Estimates, from a fitted model

# ML-estimated lattice constant a [nm]; ML-estimated formation enthalpy per atom [eV/atom]; ML-estimated shear modulus [GPa]
NiZr$_{4}$S$_{8}$ (P6$_{3}$/mmc): 0.655, -1.67, 40.4
TbPSe$_{4}$ (I4$_{1}$/acd): 1.089, -1.00, 17.9
Mo$_{0.47}$Ta$_{0.53}$S$_{2}$ (P6$_{3}$/mmc): 0.3256, -1.06, 34.8
Zr$_{0.65}$Ta$_{0.099}$Mn$_{0.011}$V$_{0.24}$C (Fm-3m): 0.5201, -0.86, 171
CrS$_{2}$F$_{2}$ (R-3m): 0.6306, -1.67, 22.4
Pb$_{2}$GaNi$_{3}$ (P6/mmm): 0.5253, -0.14, 40.5
Co$_{3}$TeP (Pm-3m): 0.4459, -0.33, 54
Ag2NiGe3Te8 (Fd-3m): 0.993, -0.16, 13.1
YSb$_{2}$Cu (P4/nmm): 0.4249, -0.71, 26.8
Ba$_{2}$Te$_{3}$O$_{8}$ (P6$_{3}$mc): 0.732, -1.94, 18.2
Fe$_{12}$Sc$_{2}$N$_{7}$ (P-6): 0.682, -0.47, 87
GaCr$_{2}$NbC$_{2}$ (P6$_{3}$/mmc): 0.3018, -0.35, 106
InLiCs$_{2}$Br$_{6}$ (R-3m): 0.892, -1.69, 8.1
NiFeTbBaO$_{5}$ (P4mm): 0.3881, -2.55, 65
MnCu$_{3}$N (Pm-3m): 0.3949, 0.00, 59
Nd$_{2}$La (Fd-3m): 0.5437, -0.05, 15.5
Li$_{7}$BN$_{4}$ (P-43n): 0.654, -0.74, 42.3
BaCu$_{1.15}$Ag$_{0.6}$P$_{2}$ (I4/mmm): 0.4217, -0.64, 37.7
TlLiO$_{2}$ (R-3m): 0.3711, -1.30, 34.9
K$_{0.24}$Na$_{3.76}$IrO$_{4}$ (I4/m): 0.807, -1.49, 24.3
Ba4ZrAs4 (P-43n): 1.066, -1.28, 19.3
PtSnSe (F-43m): 0.6226, -0.64, 55
SeI$_{2}$ (P-3m1): 0.689, 0.04, 6.7
RbLa$_{0.6}$Y$_{0.4}$Se$_{2}$ (R-3m): 0.4417, -2.01, 20.9